Surrogate-model predictions

compound; space group; system; functional; result
4H-carborundum; -; nickel-on-carbon substitution complexed with a carbon-on-silicon antisite defect; ML-predicted HSE06; binding energy (positive if they attract) (between neutral defects) 2.15 eV
α-quartz SiO2; P3221; Sb on Si's site next to Sn on Si's site; ML-HSE06; binding energy (positive if they attract) (Sb_Si(-1) + Sn_Si(0) → Sb_Si–Sn_Si(-1)) 0.6 eV
hexagonal La2O3; P-3m1; C on La's site next to N on O's site; ML-predicted HSE06; binding energy (positive if they attract) (C_La(+1) + N_O(+5) → C_La–N_O(+6)) 2.01 eV
hexagonal germanium(IV) oxide; -; boron-on-germanium substitution complexed with a silver-on-germanium substitution; surrogate HSE06; binding energy (positive if they attract) (Ag_Ge(0) + B_Ge(-1) → Ag_Ge–B_Ge(-1)) 1.31 eV
cubic gallium monoarsenide; -; interstitial lithium complexed with a silicon-on-arsenic substitution; estimated HSE06; binding energy (positive if they attract) (Fermi level at the valence band's top) 0.37 eV
monoclinic ZrO2; P21/c; Ge on Zr's site next to P on O's site; ML-estimated HSE06; binding energy (positive if they attract) (Fermi level at mid-gap) 2.08 eV
2H-tungsten(IV) sulfide; -; interstitial iron complexed with a calcium-on-tungsten substitution; ML-estimated HSE06; binding energy (positive if they attract) (between neutral defects) 2.9 eV
bixbyite In2O3; Ia-3; Mg on In's site next to S on O's site; estimated HSE06; binding energy (positive if they attract) (between neutral defects) 1.2 eV